Formula & Space group & System & Theory & Remark & Result \\
\hline
scheelite calcium tungsten oxide & - & neutral vacancy on the oxygen sublattice, under oxygen-rich conditions & ML-HSE06 & - & formation enthalpy 5.58 eV \\
Ga₂Ti (21-30) & #194 & - & ML-r2SCAN & - & surface energy γ 1.33 J m⁻² \\
IrMgAs & #189 & - & ML-r2SCAN & - & ΔEf -0.47 eV per atom \\
Ru2SeS3 & P21 & Sb on S's site & an ML model of the study of a defect (r²SCAN, against HSE06's band edges) & further charges may be stable & energy of formation of the defect with the Fermi energy at the gap centre, in the growth limit that favours it 1.93 eV \\